A fitted model's guesses

La0.58Hf0.42O1.181N0.353 glass by ML-r2SCAN+rVV10 (remark: a learned potential made the glass) => elastic modulus (E) 96 GPa
KRbInCl4 (potassium rubidium indium chloride) (No. 198) by ML-DFT-r2SCAN => κL (avg., isotopically pure, 300 K, r2SCAN-BTE) 0.295 W/m·K
NpWO6 (neptunium tungsten oxide) (No. 75), (001) face by ML-DFT-r2SCAN => specific surface energy 0.49 J m⁻²
SrSi4O9 (No. 150) by ML-DFT-HSE06 => high-frequency relative permittivity 2.75